A fitted model's guesses for real and hypothetical materials

With ML-RPBE, we obtain for a (100)-oriented surface of Mg3RbF7 in No. 8 an adsorption energy of O by RPBE of 3.1 eV.
With ML-r2SCAN+rVV10, we obtain for La-P-Si-O-N glass (cation ratio La:P:Si = 54:41:5, N/(N+O) = 0.66) (remark: a learned potential made the glass) a Young's modulus of 90 GPa.
With ML-r²SCAN, we obtain for Ba5Ge2N6 in No. 12 a hole mass of 2.6 m_e.
Calculations on amorphous Mg84Al16 oxynitride with 57% N with ML-r²SCAN (remark: a learned potential made the glass) yield a static dielectric constant of 11.